# Neural-network predictions for possibly hypothetical materials (not simulated directly)

Er-Y compound Er2Y (Pnma)
functional: ML-r2SCAN
figure of merit ρλ along the optimal transport axis: 19.4 ×10⁻¹⁶ Ω m²

Sc-Ni-Rh compound Sc2Ni2Rh (Immm)
functional: ML-r2SCAN
reflectivity (650 nm): 56.5 %

gadolinium nickel silicide (GdNiSi2) (Cmcm)
functional: ML-r2SCAN
crystal binding energy relative to isolated atoms: 5.34 eV atom⁻¹

titanium niobium molybdenum oxide (TiNb2MoO10) (P2_1/m)
functional: ML-r2SCAN
estimated smallest direct gap: 2.44 eV

thorium selenide (ThSe2) (R3m), neutral vacancy on the Se sublattice, μ_Se at the Se-rich limit
functional: ML-r²SCAN+rVV10
defect formation energy (no ionic relaxation): 4.18 eV

ruthenium dioxide (110) covered by iridium(111)
functional: ML-r²SCAN+rVV10
interfacial distance: 1.70 angstrom

WMo(BO3)2 (R-3)
functional: ML-r²SCAN+U
magnetic polarization J: 0.002 T

K2PaO2F3 (Pnma)
functional: ML-r²SCAN + spin-orbit coupling
VB spin splitting: 0.00 meV